| Crystal | Symmetry | Case | Functional | Formation energy [eV] |
|---|---|---|---|---|
| Li2VSiO5 | P4/nmm | neutral V vacancy, V-rich | ML-r2SCAN | 7.21 |
| K3Na2LiAsP17 | P21 | neutral P vacancy, P-rich | ML-r2SCAN | 0.95 |
| orthorhombic magnesium cadmium telluride (MgCd3Te4) | Amm2 | neutral vacant magnesium site, magnesium-rich environment | ML-r2SCAN+rVV10 | 3.89 |
| cubic intermetallic Pd2MnIn | Fm-3m | neutral vacant manganese site, manganese-rich environment | ML-r2SCAN | 1.34 |
| triclinic NdYTeO6 | P-1 | neutral vacant oxygen site, oxygen-rich environment | ML-r2SCAN | 2.96 |
| tetragonal zirconium antimonide (Zr2Sb) | I4/mcm | neutral vacant antimony site, antimony-rich environment | ML-r2SCAN | 3.90 |
| triclinic C10H11NO2 | P-1 | neutral vacant hydrogen site, hydrogen-rich environment | ML-r2SCAN | 1.85 |
| trigonal MgGa4AgSb2P3 | P3_1 | neutral vacant phosphorus site, phosphorus-rich environment | ML-r2SCAN | 2.47 |